In4MnPt5 (P4/mmm) / ML-DFT-r2SCAN / enthalpy of formation -0.55 eV/atom